According to ML-r2SCAN with HSE06's shift, melt-quenched amorphous Si₀.₈₃Hf₀.₁₇OxNy (N/(N+O) = 0.71) (remark: a learned potential made the glass; this method failed a lab check) has an estimated Tauc bandgap Eg of 3.94 eV.

At the ML-r2SCAN meta-GGA level, ZrTe₈O₂₆ (P1̄) shows an optical dielectric constant of 4.42.

According to ML-r2SCAN+rVV10, BaZrO₃ (100) (Pm3̄m)/SrO (100) (Fm3̄m) (remark: this method failed a lab check) has a work per unit area to separate the interface into two free surfaces of 1.52 J/m^2.

At the ML-HSE06 hybrid DFT level, C₇H₉NO₄Nb (P1̄) shows an estimated band-gap energy of 3.96 eV.

At the ML-r2SCAN+rVV10 level, K₃USnPt₃Se₉ (P1̄) shows a shear elastic modulus of 14.0 GPa.

According to ML-r2SCAN with HSE06 band edges, a Mg-for-Sc substitution (Mg_{Sc}) in ordered Sc₀.₂₅Ga₀.₇₅N (Cm) (growth conditions most conducive to defect formation) (remark: further charges may be stable) has a defect formation energy at mid-gap of -0.03 eV.

At the ML-r2SCAN meta-GGA level, amorphous Ta39Si28Fe20Hf13 oxide (remark: a learned potential made the glass) shows a static relative permittivity εr of 11.7.

According to ML-r2SCAN+rVV10 with HSE06 band edges, P63mc CdS(10-10) on Fm-3m KI(110) has a band offset VBM(CdS) − VBM(KI) of 0.42 eV.